Properties predicted by machine learning for materials that may not exist (not calculations)

According to ML-r2SCAN meta-GGA, Mo$_{4}$UW$_{3}$ [Cmc2$_{1}$] has a plasma frequency of 4.74 eV.